Predictions of a model fitted to DFT for possibly hypothetical materials:

ML-r²SCAN+rVV10 gives amorphous As46S54 (remark: a learned potential made the glass) an energy of formation from the elements of 0.0 eV per atom. ML-r²SCAN+rVV10 predicts that amorphous C85Si7N8 at 3.176 g/cm³ (remark: a learned potential made the glass) has an energy of formation from the elements of 0.5 eV per atom. ML-r²SCAN+rVV10 gives Y<sub>2</sub>O<sub>3</sub>-doped ZrO<sub>2</sub> glass (17 mol% Y<sub>2</sub>O<sub>3</sub>) (remark: a learned potential made the glass) an energy of formation from the elements of -3.7 eV per atom. ML-r²SCAN+rVV10 gives amorphous B33C48N9H10 at 3.148 g/cm³ (remark: a learned potential made the glass) an energy of formation from the elements of 0.3 eV per atom. ML-r2SCAN predicts that amorphous Fe57B37P6 (remark: a learned potential made the glass) has an energy of formation from the elements of 0.0 eV per atom. ML-r²SCAN+rVV10 predicts that amorphous Si86C14 at 2.384 g/cm³ (remark: a learned potential made the glass) has an energy of formation from the elements of 0.3 eV per atom. ML-r²SCAN+rVV10 gives amorphous Sb33Ga14Se53 (remark: a learned potential made the glass) an energy of formation from the elements of -0.3 eV per atom. ML-r²SCAN+rVV10 gives amorphous Al74Mg26 oxide (remark: a learned potential made the glass) an energy of formation from the elements of -3.2 eV per atom.